A fitted model's guesses for materials that may not exist (not calculations)

Compound  Symmetry  Theory  Cohesive energy with SOC [eV atom⁻¹]
NPtSi3  Pmna, No. 53  ML-DFT-r2SCAN  5.36